These calculated values have been blurred a little, so none is exact

wurtzite BeO, +3 state of interstitial Ga
functional: approximate r2SCAN
long-range migration barrier (within the (0 0 1) plane): 2.02 eV